{"compound": "orthorhombic lead tantalum sulfide (PbTa2S4)", "space_group": "Pmc21", "method": "ML-HSE", "predicted electronic band gap [eV]": 0.00}
{"compound": "LiCaSrMg2AlN4", "space_group": "P21/m", "method": "ML-HSE", "predicted electronic band gap [eV]": 3.36}